Estimated by a model fitted to DFT

formula	theory	remark	work of separation [J/m^2]
cubic BeSe(110)/cubic ScNiBi(110) junction	ML-r²SCAN+rVV10	-	0.67
LaB6(111)/Sr(111) interface	ML-r²SCAN+rVV10	this method has passed no lab check, and failed one on pairs that react	1.38
orthorhombic ZrPtGe(001)/TaN(10-10) [P-6m2] junction	ML-r²SCAN+rVV10	-	1.91
Pnma Pt2Ge3(001) on Im-3m W(110)	ML-r²SCAN+rVV10	-	3.71